Estimates for ideal, clean interfaces

With estimated r2SCAN+rVV10, we obtain for the bcc V(100)/cubic NaBr(110) interface (remark: this method failed a lab check: work of separation) an ideal work of separation (W_sep) of 0.57 J m-2.

Calculations on F-43m LiZnN(110) on P42/mnm MgTa2O6(100) with estimated r2SCAN+rVV10 yield an ideal work of separation (W_sep) of 0.75 J m-2.